Crystal & Symmetry & Method & Remark & Result \\
\hline
orthorhombic Mn$_{4}$CuZnN$_{2}$ & Amm2, orthorhombic & ML-HSE06 & - & predicted energy gap 0.0 eV \\
orthorhombic dimolybdenum carbide & - & ML-r2SCAN & - & orientation-averaged linear expansion coefficient α(300 K) 5 ×10⁻⁶ K⁻¹ \\
P63/mmc Tm(0001) on P21/c HfO2(111) & - & ML-r²SCAN+rVV10 with HSE06 band edges & this method failed a lab check; 4f levels left out & barrier height Φ$_{Bn}$ 0.9 eV \\
Ba2TaAlB8O7 & P-1 & ML-r2SCAN & - & ε$_{∞}$ 5.9 \\